Machine-learning estimates, not calculations

At the ML-HSE level, a defect pair of substitutional arsenic on the silicon site and substitutional boron on the silicon site in quartz (silica) [P3221, #154] shows a binding energy Eb (isolated defects minus complex) for (As_{Si}-B_{Si})¹⁺ from As_{Si}¹⁺ + B_{Si}⁰ of 0.28 eV.